Estimates, from a fitted model

# ML-estimated Debye temperature [K]; ML-estimated enthalpy of formation ΔH_f [eV per atom]
Yb2CoS4 | 260, -1.64
GdB5ClO11 | 477, -2.57
InPd4Au | 248, -0.35
Ti19Rh2O28 | 620, -3.01
Te2V0.116Rh0.36Ir0.464 | 223, -0.37
HfIrGe | 288, -0.92
Ba3NiO6Rh | 293, -2.19
Ge0.31Si0.69 | 508, -0.05